Surrogate-model predictions (not first-principles results).

1. LaPt on amorphous HfO2 with 4.5 O/nm² between them: ML-r2SCAN (remark: a learned potential made the glass; this method failed a lab check) effective work function 3.65 eV
2. As₂Te₃(201)/ZrS₃(001) interface: ML-r²SCAN+rVV10 with HSE06 band edges ΔEv (As₂Te₃ relative to ZrS₃) 1.55 eV
3. (411) Ge₂SnY₅ surface (I4/mcm): ML-r2SCAN workfunction 3.30 eV
4. C28H34CuN4O6 (P-1): ML-HSE06 estimated band-gap energy 3.64 eV
5. Al₅Y₆Zn (Cmmm): ML-r2SCAN plasma energy ħω_p 3.26 eV
6. Zn2TeSe (I-42d), (102) surface, from the bulk band edges: ML-HSE06 valence band maximum below the vacuum level 5.90 eV
7. Hf₂S(0001) grown on Ca₃VN₃(010): ML-r²SCAN+rVV10 (remark: this method failed a lab check) interfacial work of separation 2.09 J m-2
8. amorphous Si60Al36Ti4 oxide: an ML model of a learned potential mass density 2.37 g/cc
9. C₉H₁₆N₂O₇S (P1̄): ML-r²SCAN+rVV10 estimated band-gap energy 3.67 eV
10. CdLi₄S₇Si₂ (Cc): ML-r2SCAN bulk modulus B0 38.1 GPa
11. CrO₂₅Si₁₁ (P2): ML-r2SCAN electron band mass 39 m0
12. H₂La (Fm3̄m): ML-PBEsol room-temperature resistivity 19.6 micro-ohm cm
13. F₁₅Hg₂Sn₃Ta (P1̄): ML-r²SCAN+rVV10 electron band mass 1.21 m0
14. Al₃BeF₁₃LiNa (P1), H interstitial defect, at the allowed chemical potentials that minimize its formation energy: ML-r²SCAN with HSE06 band edges (remark: further charges may be stable) defect formation energy at mid-gap 1.35 eV
15. amorphous As37Ge7Si7Te49: ML-r²SCAN+D3 (remark: a learned potential made the glass) energy of formation 0.09 eV atom⁻¹
16. B₂MgO₁₆S₄ (C2/c): ML-r2SCAN formation energy per atom -1.77 eV atom⁻¹
17. monolayer WSSe (Se side down)/Ti₂CCl₂: ML-r²SCAN+rVV10 energy per unit area to separate the interface into unrelaxed slabs 0.29 J m-2
18. PbReO(CuO3) (Pnma), (101) surface, from the bulk band edges: ML-r²SCAN+U valence band maximum below the vacuum level 4.46 eV
19. cubic F₃Sc, H interstitial defect: ML-HSE06 (remark: further charges may be stable) trap level Et − Ev (0/+1) 6.53 eV
20. (110) FeInO₄Zn surface (Cmcm), from the bulk band edges: ML-HSE06 valence band maximum below the vacuum level 6.61 eV
21. SrPdMoO6 (P312): ML-HSE06 high-frequency dielectric constant ε∞ 5.06
22. MgO₂H₂(0001)/PbClF(001) interface: ML-r²SCAN+rVV10 with HSE06 band edges ΔEv (MgO₂H₂ relative to PbClF) 2.47 eV
23. Ca₃Ge₄ (P6₃/m): ML-r2SCAN estimated band-gap energy 0.08 eV
24. CuGa₅O₈YZn₂ (P1): ML-r2SCAN plasma energy ħω_p 1.96 eV
25. (110) Al₄Ti₅ surface (I4/mmm): ML-r2SCAN r²SCAN adsorption energy of H₂O -0.94 eV
26. Ag2BeSnSe4 (I-4), Ge on Sn's site: ML-HSE06 (remark: further charges may be stable) trap level Et − Ev (-1/0) 1.59 eV
27. (0001) SV₂ surface (P6₃/mmc): ML-r²SCAN+D4 γ_surf 1.52 J m-2
28. amorphous Lu₀.₈₅Na₀.₁₂Al₀.₀₃O₁.₃₈: ML-r2SCAN (remark: a learned potential made the glass) static relative permittivity εr 14.4
29. (0001) Al₄Fe₃Ir₂ surface (P3̄m1): ML-r2SCAN γ_surf 2.01 J m-2
30. Al0.3125Ga0.6875As/Al0.5Ga0.5As on In0.3125Ga0.6875P(001): ML-HSE06 + spin-orbit coupling (remark: this method failed a lab check) ΔEv (Al₀.₃₁₂₅Ga₀.₆₈₇₅As relative to Al₀.₅Ga₀.₅As) 0.11 eV
31. Ir3W on amorphous HfO2 with 4.5 O/nm² between them: ML-r2SCAN (remark: a learned potential made the glass; this method failed a lab check) effective work function 5.13 eV
32. ScCo on ZnS(110): ML-r²SCAN with HSE06 band edges (remark: this method failed a lab check) n-SBH 0.87 eV